Values estimated by a neural network for possibly hypothetical materials (not first-principles results).

[ML-r2SCAN] crystalline HfZrN2 electrode on HfSiO4 (remark: a learned potential made the glass): unrelaxed W_ad = 0.9 J/m^2
[ML-r2SCAN+rVV10] PdSi(111)–Ir(001) interface (remark: this method failed a lab check): W_sep = 4.5 J/m^2
[ML-r2SCAN] tetragonal Ca2CuF6 [I4/mmm]: electron effective mass = 4 m_0
[ML-HSE06] cubic BAs [F-43m], As(i) (remark: further charges may be stable): acceptor ionization energy (0/-) = 1.1 eV
[ML-r2SCAN] trigonal Ag2BaTe2 (0001) surface [P-3m1]: surface energy σ = 0.2 J/m^2
[ML-r2SCAN] tetragonal Ru3Si [I4/mcm]: mean linear CTE at 300 K = 8 ppm/°C
[ML-r2SCAN] Ir [Fm-3m], dilute Mn solute: E_sol relative to the pure solute element = -0.9 eV
[ML-r2SCAN+rVV10] melt-quenched amorphous Te-Si-Se (36 at.% Si and 4 at.% Se, balance Te) (remark: a learned potential made the glass): elastic modulus = 17 GPa
[ML-r2SCAN] monoclinic W3Se2S4 [Cm], 300 K: isotopically pure lattice thermal conductivity = 70 W/(m K)
[ML-r2SCAN] AuCu/CdSe(0001) Schottky junction: areal energy density of the interface = 0.7 J/m^2
[an ML model of a dielectric-dependent hybrid + spin-orbit coupling] junction between KxNa1−xTaO3 (x = 0.5) and LaAlxSc1−xO3 (x = 0.25) grown on Ba0.5Sr0.5HfO3(001) (remark: this method failed a lab check): valence band lineup (K0.5Na0.5TaO3 measured from LaAl0.25Sc0.75O3) = 0.1 eV
[ML-r2SCAN] monoclinic K3PtIn3O8 [C2/m]: formation enthalpy = -1.6 eV per atom